Machine-learning estimates, not calculations

Formula  Symmetry  Case  Functional  Remark  Result
monoclinic hafnium dioxide  P2₁/c  vacancy-mediated N diffusion on the O sublattice, charge state +1  estimated HSE06  -  migration barrier 2.31 eV
zinc-blende gallium(III) arsenide  -  complex formed by a Be-on-Ga substitution and a Mn-on-Ga substitution  ML-HSE06  shallow levels aren't counted  (−1/−2) level relative to the valence band maximum 0.63 eV
rutile (titania)  -  complex formed by a Ga-on-Ti substitution and a Ta-on-Ti substitution  estimated HSE06  -  binding energy Eb ((Ga(Ti)–Ta(Ti))× from Ga(Ti)′ + Ta(Ti)•, > 0 is attractive) 0.07 eV
CaF2  Fm-3m  Nb on Ca's site next to Y on Ca's site  ML-HSE06  shallow levels aren't counted  (+2/+1) level relative to the valence band maximum 6.84 eV
α-aluminium oxide  -  complex formed by a Ga-on-Al substitution and a Co interstitial defect  surrogate HSE06  shallow levels aren't counted  (+2/+1) level relative to the valence band maximum 3.3 eV
SiC  F-43m  P migration by the interstitial mechanism, 3C, charge -1  estimated HSE06  -  migration barrier 1.76 eV
zinc-blende boron monoarsenide  F-43m  Hfᵢ diffusion, charge state +1  ML-r2SCAN  -  migration barrier 2.69 eV
α-quartz silicon dioxide  -  complex formed by an Al-on-Si substitution and a N interstitial defect  estimated HSE06  -  binding energy Eb ((Al(Si)–Nᵢ)•• from Al(Si)× + Nᵢ••, > 0 is attractive) 1.95 eV